Estimated by a model fitted to DFT

## CuAu-I ordered InGaAs2, Si_Ga substitutional defect next to the Y-on-Ga substitution, an ordered alloy
estimated HSE06 results
binding energy in the neutral charge state: 0.06 eV

## WSe2 in P63/mmc, interstitial Ru atoms [+2], bulk 2H
ML-estimated HSE06 results
migration enthalpy: 1.37 eV

## Hf0.5Zr0.5O2 in hafnia's polar orthorhombic form, with Hf and Zr in alternate (001) planes, In on Zr's site next to Ti on Hf's site
ML-predicted HSE06 results
stabilization energy of the pair in In_Zr(-1) + Ti_Hf(0) → In_Zr–Ti_Hf(-1): 0.14 eV

## HfO2 in P21/c, vacancy-assisted Br on O sites (with V_O) with charge +3, monoclinic
ML-estimated r2SCAN results
migration enthalpy: 2.58 eV

## rock-salt MgO, niobium substituting for magnesium paired with selenium at an oxygen site
ML-HSE06 results
remark: shallow levels aren't counted
ε(0/-1) referenced to the valence band edge: 6.29 eV

## 4H-SiC, In_C-Mg_Si complex
ML-estimated HSE06 results
binding energy for all-neutral constituents: 2.74 eV

## bixbyite In2O3, Hf on In's site next to a vacancy of O
estimated HSE06 results
remark: shallow levels aren't counted
transition level below conduction band (+3/+1): 0.22 eV

## zinc-blende CdTe in F-43m, complex of chlorine substituting for tellurium and oxygen in place of one tellurium atom
ML-HSE06 results
binding energy for E_F pinned at the valence band's top: 0.2 eV

## alpha-Al2O3 in R-3c, Y on the Al sublattice directly beside the Cr interstitial
surrogate HSE06 results
remark: shallow levels aren't counted
-1/-2 transition level relative to the CBM (downward): 0.02 eV

## zinc-blende GaAs in F-43m, complex of Si occupying one Ga site and Se on the As sublattice at nearest-neighbour separation
ML-predicted HSE06 results
remark: shallow levels aren't counted
transition level for +2/0 relative to the VBM: 1.11 eV

## ZnO in P63mc, interstitial Fe atoms carrying total charge +2, wurtzite
estimated HSE06 results
migration enthalpy: 0.89 eV

## NiSi2 in Fm-3m, vacancy-mediated cadmium diffusion, fluorite-type, on Si's site, paired with a vacancy of Si
ML-r2SCAN results
migration energy: 1.93 eV

## bixbyite Sc2O3, single In atom replacing Sc immediately neighbouring the C_Sc substitutional defect
ML-HSE06 results
binding energy of the complex formed via C_Sc(-3) + In_Sc(0) → C_Sc–In_Sc(-3): 0.35 eV

## α-quartz SiO2 in P3221, Sr substituting for Si next to a vacant O site
surrogate HSE06 results
energy gain upon Sr_Si(-1) + v_O(0) → Sr_Si–v_O(-1): 3.43 eV

## monoclinic ZrO2 in P21/c, As_O-H_i pair
ML-predicted HSE06 results
neutral complex dissociation energy: 3.45 eV

## silicon, B_Si-Pd_Si complex
ML-predicted HSE06 results
remark: shallow levels aren't counted
ε(0/-1) − E_V: 0.7 eV

## cubic BAs in F-43m, As substituting for B paired with a Sc atom occupying a B site
ML-estimated HSE06 results
remark: shallow levels aren't counted
+2/+1 ionization level above the VBM: 0.84 eV

## rhombohedral AlLaO3, vanadium interstitial migration, charge state +3
estimated HSE06 results
migration barrier: 1.76 eV

## wurtzite AlN, W_Al-V_N pair
ML-estimated HSE06 results
charge-conserving binding energy for W_Al(0) + v_N(-1) → W_Al–v_N(-1): 3.31 eV

## rutile SnO2, C at an O site next to a Cl atom at an interstitial site
ML-predicted HSE06 results
remark: shallow levels aren't counted
position of the +5/+3 level above the VBM: 1.06 eV

## β-Ga2O3, nearest-neighbour pair of an interstitial N atom and the La-on-Ga substitution
surrogate HSE06 results
pair binding energy for a Fermi level at mid-gap: 0.14 eV

## hexagonal La2O3, 1NN complex of a single Mg atom replacing La with N at a site normally held by O
surrogate HSE06 results
remark: shallow levels aren't counted
transition level for +3/+1 relative to the VBM: 2.05 eV

## α-quartz GeO2, K on Ge's site next to Nb on Ge's site
estimated HSE06 results
remark: shallow levels aren't counted
+3/+2 thermodynamic level (from VBM): 0.1 eV

## cubic diamond (C), nearest-neighbor pair of an iron atom at an interstitial site and sodium at a carbon site
ML-HSE06 results
remark: shallow levels aren't counted
ε(+1/0) referenced to the valence band edge: 1.79 eV

## zinc-blende ZnTe, Hf(Zn) diffusing via V(Zn), q = 0
ML-HSE06 results
hopping barrier for long-range diffusion: 1.47 eV

## zinc-blende GaP, S(i) in the +2 charge state
estimated r2SCAN results
migration barrier: 1.51 eV

## tetragonal SrTiO3, Cu_Ti-K_i complex
surrogate HSE06 results
remark: shallow levels aren't counted
transition level above valence band (0/-1): 1.34 eV

## cubic Y2O3 in Ia-3, substitutional Sr on the Y site adjacent to substitutional Ga on the O site
ML-HSE06 results
remark: shallow levels aren't counted
+4/+2 level, VBM-referenced: 2.08 eV

## Au, vacancy-mediated Na_Au (V_Au partner), fcc
ML-r2SCAN results
hopping barrier for long-range diffusion: 0.9 eV

## β-Si3N4, La on the Si sublattice as a nearest neighbour of a single Fe atom replacing Si
ML-predicted HSE06 results
remark: shallow levels aren't counted
(0/-1) level measured from the valence band maximum: 1.24 eV

## germanium, Be-on-Ge substitution in the first coordination shell of one Be atom in an interstitial position
estimated HSE06 results
defect-pair binding energy for Be_Ge(-2) + Be_i(+2) → Be_Ge–Be_i(0): 1.66 eV